{"compound": "rhombohedral Mg3Cd3Bi2As2", "space_group": "R32, #155", "method": "ML-r2SCAN", "electronic polarisability [Å³ per formula unit]": 47}
{"compound": "orthorhombic BaTi2O5", "space_group": "Pnma, #62", "system": "substitutional Nb impurity at the Ti site (NbTi), in the growth that favours it most", "method": "ML-r²SCAN with HSE06 band edges", "remark": "further charges may be stable", "formation energy with Fermi level at valence band top (charge +1) [eV]": -2.7}
{"compound": "Ba5Te2O8", "space_group": "I4/mmm", "method": "ML-r²SCAN shifted to the HSE06 gap", "Abbe number": 15}
{"compound": "monoclinic Na2Sr2Al5Cu6F2", "space_group": "C2/m, #12", "method": "ML-r2SCAN", "spin polarisation at Fermi level [%]": 4}